Surrogate-model predictions

Crystal  Method  Work of separation W_sep [J m⁻²]
cubic HfRu (110) on top of cubic LaRh2 (100)  estimated r2SCAN+rVV10  3.7